Estimates, from a fitted model

# ML-estimated Debye temperature [K]; ML-estimated bulk modulus K [GPa]; ML-estimated T_m [kelvin]; ML-estimated enthalpy of formation [eV/atom]; ML-estimated thermal conductivity [W/(m K)]
KTaPdSe6: 150 22 951 -0.67 1.29
K2Zr(CoO3)2: 420 90 1675 -2.1 3.81
Ni0.95Pd0.05: 450 190 1671 -0.02 148
BeO0.94S0.06: 1100 190 2086 -3.0 42.1
LaRu: 180 80 1504 -0.23 26.3
HfAu1.66Al0.34: 200 170 1745 -0.61 7.9
LaRh4As12 (Im-3): 350 130 1454 -0.56 4.06
CuSbSeO: 270 79 1047 -0.71 1.16